Machine-learning estimates, not calculations

| Formula | Functional | Remark | Result |
|---|---|---|---|
| rock salt-type HfN(110)–K(110) interface | ML-estimated r2SCAN+rVV10 | this method has passed no lab check, and failed one on pairs that react | work of interfacial separation per unit area 1.26 J/m2 |
| Fm-3m NiO(100)/P4/nmm TmOI(001) | ML-estimated r2SCAN+rVV10 | - | interface separation energy 0.42 J/m2 |
| P6/mmm ZrB2(0001)/P6/mmm LaCu2(10-11) | ML-estimated r2SCAN+rVV10 | - | interface separation energy 4.07 J/m2 |
| Pm-3m NbRh3(100)/Cmcm ZrGe2(021) | ML-estimated r2SCAN+rVV10 | - | interface separation energy 3.75 J/m2 |
| Pna2_1 CdP2(100)/F-43m ZnS(110) | ML-estimated r2SCAN+rVV10 | - | interface separation energy 0.87 J/m2 |
| Fm-3m Pt(111)/P6_3/mmc MoS2(0001) | ML-estimated r2SCAN+rVV10 | this method failed a lab check: work of separation | interface separation energy 1.16 J/m2 |
| Im-3m Nb(111) on I4/mcm Mo2B(001) | ML-estimated r2SCAN+rVV10 | - | interface separation energy 4.75 J/m2 |
| P6_3/mmc Mo2GaC(10-10)/P6_3/mmc Zn(0001) | ML-estimated r2SCAN+rVV10 | - | interface separation energy 1.86 J/m2 |
| P6/mmm MgB2(10-11)/Fm-3m CrN(100) | ML-estimated r2SCAN+rVV10 | this method failed a lab check: work of separation | interface separation energy 1.88 J/m2 |
| P4/nmm ZrS(001)/I4/mcm CuAl2(211) | ML-estimated r2SCAN+rVV10 | - | interface separation energy 0.99 J/m2 |
| P4_2/mnm TaO2(101)/P6_3/mmc Hf3Al3C5(0001) | ML-estimated r2SCAN+rVV10 | - | interface separation energy 2.52 J/m2 |
| Fm-3m TaC(100)/I-4 BAsO4(100) | ML-estimated r2SCAN+rVV10 | this method failed a lab check: work of separation | interface separation energy 0.68 J/m2 |
| P6/mmm LaZn5(11-21)/Pm-3m ZrRu(110) | ML-estimated r2SCAN+rVV10 | - | interface separation energy 2.98 J/m2 |
| P6/mmm HfB2(0001) on R-3m B6As(01-12) | ML-estimated r2SCAN+rVV10 | this method failed a lab check: work of separation | interface separation energy 5.24 J/m2 |
| Pa-3 RuSe2(100)/Pm-3m BaSnO3(100) | ML-estimated r2SCAN+rVV10 | - | interface separation energy 0.79 J/m2 |
| Cmcm YGe3(010)/Pm-3m ScPt3(100) | ML-estimated r2SCAN+rVV10 | - | interface separation energy 4.03 J/m2 |